Estimated by a model fitted to DFT

formula, theory, remark, interfacial work of separation [J m⁻²]
film of orthorhombic IrGe(101) on orthorhombic Ca₂Ge(001), surrogate r2SCAN+rVV10, this method failed a lab check: work of separation, 2.2
film of monoclinic MoO₂(101̄) on orthorhombic Au₂O₃(010), surrogate r2SCAN+rVV10, this method failed a lab check: work of separation, 1.7
film of hexagonal Ti₂GaN(0001) on tetragonal Hf₂Si(211), surrogate r2SCAN+rVV10, -, 4.3
film of TaN(101̄1) (P6̄2m) on cubic TmAu(110), surrogate r2SCAN+rVV10, -, 2.8
Fd-3m LiZn(110) on Pnma Pd3B(010), surrogate r2SCAN+rVV10, -, 3
P63/mmc Nb2GaC(0001) on R-3m Ba3Nb2O8(0001), surrogate r2SCAN+rVV10, this method failed a lab check: work of separation, 1.4
film of trigonal Co₂AlSi₂(112̄0) on cubic CoSi(100), surrogate r2SCAN+rVV10, -, 3.2
film of orthorhombic InPO₄(010) on orthorhombic Zn₂PN₃(100), surrogate r2SCAN+rVV10, -, 0.7
P-6m2 WN(10-12) on I41/amd Sn(110), surrogate r2SCAN+rVV10, -, 2.8
P21/m V2O5(001) on R-3c Ga2O3(01-12), surrogate r2SCAN+rVV10, -, 0.2
film of hexagonal LaZn₅(112̄1) on rhombohedral LiRhO₂(101̄4), surrogate r2SCAN+rVV10, this method failed a lab check: work of separation, 2.3
film of cubic Pd(111) on cubic AlAs(111)A, surrogate r2SCAN+rVV10, this method failed a lab check: work of separation, 2.7
W(110) on VC(110), surrogate r2SCAN+rVV10, "this method has passed no lab check, and failed one on pairs that react", 5.7
film of cubic ScPt(110) on orthorhombic CuSbS₂(001), surrogate r2SCAN+rVV10, this method failed a lab check: work of separation, 1.9
film of rhombohedral SrSn₂As₂(0001) on hexagonal WN(0001), surrogate r2SCAN+rVV10, -, 1.8
film of tetragonal Nb₅Te₄(110) on orthorhombic ZrSi₂(001), surrogate r2SCAN+rVV10, -, 1.7
film of hexagonal Ti₂AlC(0001) on cubic HfB₁₂(100), surrogate r2SCAN+rVV10, -, 5.2
Pnma NiSi(111) on P-3m1 Ag2F(01-11), surrogate r2SCAN+rVV10, -, 2.3
film of cubic NiSi₂(111) on hexagonal Zr₅Ge₃(101̄0), surrogate r2SCAN+rVV10, -, 3.4
film of cubic ScPt₃(110) on cubic Ni(100), surrogate r2SCAN+rVV10, -, 4
P63/mmc TiSe(10-10) on P63mc ZnO(10-10), surrogate r2SCAN+rVV10, this method failed a lab check: work of separation, 1.1
film of orthorhombic Cu₃Al(021) on cubic RuAl(100), surrogate r2SCAN+rVV10, -, 4.3
film of hexagonal Ti₂InN(0001) on cubic YPd₃(110), surrogate r2SCAN+rVV10, -, 4.3
film of W(110) (Pm3̄n) on hexagonal Ti(101̄1), surrogate r2SCAN+rVV10, -, 5.4
film of hexagonal Nb₅N₆(0001) on tetragonal RuO₂(101), surrogate r2SCAN+rVV10, -, 3.2
Ce(111) on TiN(001), surrogate r2SCAN+rVV10, "this method has passed no lab check, and failed one on pairs that react", 2.2
Fm-3m Al(110) on C2/m CuAl(10-1), surrogate r2SCAN+rVV10, -, 2.4
Fm-3m Co2FeAl(110) on I41/a SrAu2O4(110), surrogate r2SCAN+rVV10, this method failed a lab check: work of separation, 3.5
film of trigonal Si₃N₄(101̄0) on cubic KMgH₃(110), surrogate r2SCAN+rVV10, -, 2.5
P63/mmc WB2(0001) on Pnma BaCO3(100), surrogate r2SCAN+rVV10, this method failed a lab check: work of separation, 1.1
film of hexagonal Nb₃Se₄(101̄0) on rhombohedral CdCN₂(011̄2), surrogate r2SCAN+rVV10, this method failed a lab check: work of separation, 1.1
Ca(111) on B-ended ZrB2(0001) (aluminium diboride structure), surrogate r2SCAN+rVV10, "this method has passed no lab check, and failed one on pairs that react", 3.9